# Machine-learning estimates for real and hypothetical materials (not calculations)

With ML-r²SCAN+rVV10 with HSE06 band edges, we obtain for the body-centered cubic Nb (100)/orthorhombic InI (010) contact (remark: this method failed a lab check) an electron barrier height of 0.49 eV.
With ML-r²SCAN+rVV10 with HSE06 band edges, we obtain for the hexagonal Ti$_3$Se$_4$ (10-10)/cubic CsPbBr$_3$ (100) contact (remark: this method failed a lab check) an electron barrier height of 0.05 eV.
With ML-r²SCAN+rVV10 with HSE06 band edges, we obtain for I4/mmm NbPd3(112) on F-43m BP(111)B (remark: this method failed a lab check) an electron barrier height of 1.20 eV.
With ML-r²SCAN+rVV10 with HSE06 band edges, we obtain for Fm-3m Co2MnSi(111) on Cmc21 Si2N2O(010), fit 2 (remark: this method failed a lab check) an electron barrier height of 3.93 eV.
With ML-r²SCAN+rVV10 with HSE06 band edges, we obtain for the face-centered cubic Al (100)/cubic ZnSe$_2$ (100) contact (remark: this method failed a lab check) an electron barrier height of 1.41 eV.
With ML-r²SCAN+rVV10 with HSE06 band edges, we obtain for the rock-salt NbN (100)/antifluorite Na$_2$Te (110) contact, coincidence cell 2 (remark: this method failed a lab check) an electron barrier height of 0.57 eV.
With ML-r²SCAN+rVV10 with HSE06 band edges, we obtain for the CaF2-type NiSi$_2$ (111)/cubic ZrO$_2$ (111) contact (remark: this method failed a lab check) an electron barrier height of 0.95 eV.
With ML-r²SCAN+rVV10 with HSE06 band edges, we obtain for I4/mmm Pt2Si(112) on P-3m1 BaMg2P2(0001) (remark: this method failed a lab check) an electron barrier height of 0.51 eV.
Calculations on P63/mmc Dy(0001) on Pna21 ZnCl2(010) with ML-r²SCAN+rVV10 with HSE06 band edges (remark: this method failed a lab check; 4f levels left out) yield an electron barrier height of 0.94 eV.
With ML-r²SCAN+rVV10 with HSE06 band edges, we obtain for Fm-3m ThGe(100) on R-3c Ga2O3(01-12) (remark: this method failed a lab check) an electron barrier height of 0.65 eV.
With ML-r²SCAN+rVV10 with HSE06 band edges, we obtain for the tetragonal ZrSiS (001)/hexagonal YCuO$_2$ (10-10) contact (remark: this method failed a lab check) an electron barrier height of 2.09 eV.
With ML-r²SCAN+rVV10 with HSE06 band edges, we obtain for the orthorhombic AuSn$_4$ (001)/tetragonal Na$_2$HgO$_2$ (110) contact (remark: this method failed a lab check) an electron barrier height of 0.34 eV.
Calculations on the orthorhombic YGe (001)/NiSe (100) (Fm-3m) contact with ML-r²SCAN+rVV10 with HSE06 band edges (remark: this method failed a lab check) yield an electron barrier height of 0.55 eV.
Calculations on the monoclinic TaSe$_3$ (10-1)/orthorhombic PdP$_2$O$_6$ (210) contact with ML-r²SCAN+rVV10 with HSE06 band edges (remark: this method failed a lab check) yield an electron barrier height of 2.26 eV.
With ML-r²SCAN+rVV10 with HSE06 band edges, we obtain for the orthorhombic perovskite SrNbO$_3$ (010)/palmierite-type Ba$_3$P$_2$O$_8$ (0001) contact (remark: this method failed a lab check) an electron barrier height of 1.75 eV.
Calculations on the tetragonal Ta$_2$B (001)/chalcopyrite CaGeN$_2$ (110) contact with ML-r²SCAN+rVV10 with HSE06 band edges (remark: this method failed a lab check) yield an electron barrier height of 1.48 eV.